Surrogate-model predictions

1. perovskite CaSnO3(100) grown on SrHfO3(001): estimated r²SCAN+rVV10 W_sep 3.2 J/m2
2. N-terminated antiperovskite-structured Ti3AlN(111) with a TiN(001) overlayer: estimated r²SCAN+rVV10 (remark: this method has passed no lab check, and failed one on pairs that react) W_sep 2.1 J/m2
3. SrZnF4(112) grown on KErTe2(0001): estimated r²SCAN+rVV10 W_sep 0.4 J/m2
4. TiC(100) grown on hexagonal BN(0001): estimated r²SCAN+rVV10 (remark: this method failed a lab check: work of separation) W_sep 0.4 J/m2
5. PdAs2(111) grown on Y5Si3(0001): estimated r²SCAN+rVV10 W_sep 3.4 J/m2
6. Pnnm Ti2Se(100) on Fm-3m Pt(111): estimated r²SCAN+rVV10 W_sep 4.6 J/m2
7. TaON(100) grown on SrO(100): estimated r²SCAN+rVV10 W_sep 1 J/m2
8. ScVO4(101) grown on ZnSe(100): estimated r²SCAN+rVV10 W_sep 0.8 J/m2
9. R-3c Ni3C(01-12) on Pm-3m Ti3InN(111): estimated r²SCAN+rVV10 W_sep 4.5 J/m2
10. YGe3(021) grown on Sr2Ta2O7(010): estimated r²SCAN+rVV10 (remark: this method failed a lab check: work of separation) W_sep 0.5 J/m2
11. CoGa(110) grown on ZrTe2(0001): estimated r²SCAN+rVV10 W_sep 0.6 J/m2
12. P63/mmc Ta2AlC(0001) on Fm-3m Pd(110): estimated r²SCAN+rVV10 W_sep 5.5 J/m2
13. In2O3(11−20) (corundum type) with a V(110) overlayer: estimated r²SCAN+rVV10 (remark: this method failed a lab check: a work of adhesion's change between two substrates) W_sep 4.3 J/m2
14. monazite-structured LaPO4(010) with an Al(001) overlayer: estimated r²SCAN+rVV10 (remark: this method failed a lab check: a work of adhesion's change between two substrates) W_sep 0.5 J/m2
15. CoPt(101) grown on RuSi(110): estimated r²SCAN+rVV10 (remark: this method failed a lab check: work of separation) W_sep 3.7 J/m2
16. ilmenite-structured MgTiO3(0001) with a Rh(001) overlayer: estimated r²SCAN+rVV10 (remark: this method failed a lab check: a work of adhesion's change between two substrates) W_sep 1.3 J/m2